Calculated results with some random noise added

[approximate HSE06] monoclinic HfO₂ (P2₁/c, No. 14), oxygen-site carbon paired with oxygen-site nitrogen (remark: C_O–N_O(+7) may not be converged; the host may rearrange around C_O–N_O(+5); a level of C_O–N_O may be missing): transition level above valence band (+7/+5) = 0.2 eV